Rough figures, taken from calculations and perturbed at random

SiC, Fe(i) in charge state 0, 3C, unpaired electrons: 2 by approximate HSE06 -> diffusion barrier (in all three dimensions) 2.72 eV
monoclinic ZrO2 (space group P21/c), V_O vacancy beside Ta at a Zr site by approximate HSE06 -> binding energy (positive if they attract) (Ta_Zr(0) + v_O(-1) + 2 e⁻ → Ta_Zr–v_O(-3)) 1.22 eV
α-quartz SiO2, Ga_Si-S_O complex by approximate HSE06 -> binding energy associated with Ga_Si(+1) + S_O(+1) → Ga_Si–S_O(+2) 3.77 eV
hafnon, HfSiO4, F on O's site next to N on O's site by approximate HSE06 -> binding energy for all-neutral constituents 4.18 eV